ML estimates for materials that may not exist (not simulated directly)

When IrZnP [Pnma] is calculated with ML-r²SCAN, the shear modulus μ is 54 GPa.
We ran ML-r²SCAN+rVV10 on 1L-SnO/CoSi2(110) and found that its unrelaxed interfacial cleavage energy is 1.43 J/m².